Rough figures, taken from calculations and perturbed at random.

For As for Ge in the film (site 5, with 5 Ti, 1 Ge and 1 Si as neighbours) at a contact of amorphous Ti0.33(Si,Ge)0.67 on Si0.5Ge0.5, sample 2, approximate r2SCAN (VASP, relaxed) gives the change in electron Schottky barrier height as 0.1 eV.
Here the change in electron Schottky barrier height for substitutional P on Si site 2 of plane 4, with 4 Si nearest neighbors, in sample 2 of an amorphous Co0.50Si0.50 contact to Si is given by approximate HSE06+SOC as about -0.96 eV.
Result for the Si/amorphous Hf0.50Si0.50 interface (sample 3) with In in place of Si at site 2 of layer 2 (neighboring atoms: 1 Hf and 4 Si), approximate r2SCAN (VASP, relaxed) level, change in electron Schottky barrier height: 0.31 eV.
Going by approximate HSE06+SOC, the change in electron Schottky barrier height for sample 6 of the Si/amorphous Ti0.50Si0.50 junction with Si replaced by Al at site 5 of the film (neighbour shell of 6 Ti and 2 Si) should be 0.01 eV.
The approximate r2SCAN (VASP, unrelaxed, k points: 4, spin orbit: False) result for the change in electron Schottky barrier height of substitutional In on Si site 1 of plane 4, with 4 Si nearest neighbors, in sample 11 of an amorphous Ti0.50Si0.50 contact to Si is 0.3 eV.
For As for Si in the film (site 10, with 4 Ti and 4 Si as neighbours) at a contact of amorphous Ti0.50Si0.50 on Si, sample 6, the change in electron Schottky barrier height at the approximate r2SCAN (VASP, relaxed) level of theory is -0.16 eV.
If you need the change in electron Schottky barrier height for B at void site 1 (no neighbors) in the film of an a-Ti0.50(Si,Ge)0.50/Si0.5Ge0.5 contact (sample 15), approximate r2SCAN (VASP, relaxed) gives -0.04 eV.
